Surrogate-model predictions

Bi on Si's site next to interstitial Si in 4H-SiC (P63mc) was studied in ML-estimated hybrid DFT (HSE06), where its binding energy (positive if they attract) (Bi_Si(-1) + Si_i(+1) → Bi_Si–Si_i(0)) equals 1.36 eV.